Estimated by a model fitted to DFT

beta-carborundum, complex of an O substitutional on C and a Be substitutional on C
functional: surrogate HSE06
binding energy (positive if they attract) (Be_C(-1) + O_C(+2) → Be_C–O_C(+1)): 1.52 eV

zinc-blende gallium monophosphide, complex of a Ni interstitial defect and a N substitutional on P
functional: ML-HSE06
binding energy (positive if they attract) (N_P(0) + Ni_i(0) → N_P–Ni_i(0)): 0.29 eV

InGaZnO4 (space group P2/m), Sr on Ga's site next to a vacancy of O, an ordered alloy
functional: ML-estimated HSE06
binding energy (positive if they attract) (Sr_Ga(-1) + v_O(+2) → Sr_Ga–v_O(+1)): 1.36 eV

bixbyite diindium trioxide, complex of a Mn interstitial defect and a Li interstitial defect
functional: ML-predicted HSE06
binding energy (positive if they attract) (Li_i(+1) + Mn_i(+4) → Li_i–Mn_i(+5)): -1.11 eV

boron nitride (space group F-43m), complex of a Ni interstitial defect and a H interstitial defect
functional: ML-HSE06
binding energy (positive if they attract) (H_i(+1) + Ni_i(+1) → H_i–Ni_i(+2)): -0.47 eV

low quartz (silicon(IV) oxide), complex of antisite O on the Si sublattice and a Hf substitutional on Si
functional: ML-estimated HSE06
binding energy (positive if they attract) (Fermi level at the conduction band's bottom): 1.57 eV

wurtzite GaN (space group P63mc), In on Ga's site next to Se on N's site
functional: ML-predicted HSE06
binding energy (positive if they attract) (Fermi level at the conduction band's bottom): -0.19 eV

baddeleyite (zirconium(IV) oxide), complex of a W substitutional on Zr and an Al substitutional on Zr
functional: ML-HSE06
binding energy (positive if they attract) (Fermi level at mid-gap): 0.74 eV

β-trisilicon tetranitride, complex of a Mg substitutional on Si and an As substitutional on N
functional: ML-HSE06
binding energy (positive if they attract) (between neutral defects): 3.15 eV

ordered Hf0.5Zr0.5O2 (space group Pc), complex of a Li substitutional on Zr and an Al substitutional on Hf, chemically ordered alloy
functional: ML-predicted HSE06
binding energy (positive if they attract) (Al_Hf(-1) + Li_Zr(-3) → Al_Hf–Li_Zr(-4)): -0.11 eV

ferroelectric orthorhombic hafnium(IV) oxide, complex of a Ti substitutional on Hf and a Ta substitutional on Hf
functional: ML-predicted HSE06
binding energy (positive if they attract) (Ta_Hf(-1) + Ti_Hf(-2) → Ta_Hf–Ti_Hf(-3)): -0.1 eV

c-elemental silicon, complex of a Fe interstitial defect and a Cu interstitial defect
functional: surrogate HSE06
binding energy (positive if they attract) (Fermi level at the conduction band's bottom): 0.42 eV